Surrogate-model predictions for known or invented materials (not first-principles results):

Crystal & Space group & Case & Functional & Formation energy E_f [eV] \\
\hline
V2Cu2O2WS & P4mm & neutral S vacancy, S-rich & ML-DFT (r2SCAN) & 2.77 \\
HoCrO3 & Pnma & neutral Ho vacancy, Ho-rich & ML-DFT (r2SCAN) & 10.68 \\
La4Cu2In5 & I4mm & neutral vacancy on the Cu sublattice, Cu-rich & ML-DFT (r2SCAN) & 0.38 \\
V3O & P42/nbc & neutral V vacancy, V-rich & ML-DFT (r2SCAN) & 1.49 \\